Estimates, from a fitted model

We study YP2N4, whose ML-estimated transverse sound velocity is 6.6 mm/μs.
We study orthorhombic Mn3C2 (Pnma), whose ML-estimated transverse sound velocity is 4.3 mm/μs.